Output of a DFT surrogate for possibly hypothetical materials (not simulated directly).

At the ML-r2SCAN with HSE06's shift level, a-Si$_{0.43}$Zr$_{0.28}$Mg$_{0.29}$O$_{1.51}$N$_{0.13}$ (remark: a learned potential made the glass; this method failed a lab check) shows an estimated Tauc gap of 4.90 eV.

According to ML-r2SCAN with HSE06's shift, a-Al$_{2}$O$_{3}$-Li$_{2}$O-SiO$_{2}$ (41.3 mol% Li$_{2}$O and 7.7 mol% SiO$_{2}$, balance Al$_{2}$O$_{3}$) (remark: a learned potential made the glass; this method failed a lab check) has an estimated Tauc gap of 5.55 eV.